{"formula": "TaRhCu4", "sg": "F-43m", "xc": "ML-PBEsol", "phonon-limited resistivity at 300 K [μΩ cm]": 31.1}
{"formula": "CuAlSnS4", "sg": "I-4", "case": "(102) surface, from the bulk band edges", "xc": "ML-r2SCAN+rVV10", "ionization energy [eV]": 6.05}
{"formula": "Sr8GeN2", "sg": "Fm-3m", "xc": "ML-r2SCAN+rVV10", "plasma frequency [eV]": 1.72}
{"formula": "BeS (110)/GaP (100) heterointerface", "xc": "ML-r2SCAN+rVV10 with HSE06 band edges", "valence offset (film less substrate) [eV]": -1.60}
{"formula": "RbSr2US5", "sg": "Immm", "case": "at 300 K", "xc": "ML-r2SCAN+rVV10", "isotopically pure lattice thermal conductivity [W/(m K)]": 1.51}
{"formula": "Ag3In2V3O12", "sg": "Ia-3d", "xc": "ML-r2SCAN+U", "formation energy [eV per atom]": -1.85}
{"formula": "Cs4NiPtP4", "sg": "Pnnm", "case": "(120) surface", "xc": "an ML model of the study of adsorption in HSE06+D4 (starting from r2SCAN's structures)", "adsorption energy of CO by HSE06+D4 [eV]": -0.93}
{"formula": "CV(BO3)2", "sg": "R-3", "case": "(01-12) surface", "xc": "ML-r²SCAN", "adsorption energy of O by r2SCAN [eV]": 1.13}
{"formula": "BaSrZn2O2Se2", "sg": "P3m1", "case": "Se vacancy", "xc": "ML-DD-RSH-CAM", "remark": "further charges may be stable", "transition level above valence band (0/-1) [eV]": 3.72}
{"formula": "Nb", "case": "dilute solid solution of titanium", "xc": "ML-r²SCAN", "heat of solution from its element [eV]": 0.20}
{"formula": "Rb2SnTe3", "sg": "P-1", "case": "(111) surface, from the bulk band edges", "xc": "ML-HSE06", "ionization energy [eV]": 4.82}
{"formula": "AlP0.1875Sb0.8125/In0.625Al0.375As on InAs(110)", "xc": "ML-HSE06 with spin–orbit coupling", "remark": "this method failed a lab check", "electron barrier from the first layer into the second [eV]": -0.90}
{"formula": "Cu2ScFeO4", "sg": "P-3m1", "case": "Fe on the Sc site, at the chemical potential limit most favorable to the defect", "xc": "ML-r2SCAN with HSE06 band edges", "remark": "further charges may be stable", "formation energy with Fermi level in mid gap [eV]": 0.09}
{"formula": "MnRh2S4", "sg": "Fd-3m", "xc": "ML-r2SCAN+U and HSE06", "static dielectric constant": 11.4}
{"formula": "largely disordered AgAl/a-Al2O3 interface", "xc": "ML-r²SCAN", "remark": "a learned potential made the glass; this method failed a lab check", "effective work function [eV]": 3.74}
{"formula": "AcTiPO6", "sg": "P312", "xc": "ML-PBE0", "static dielectric constant": 20.7}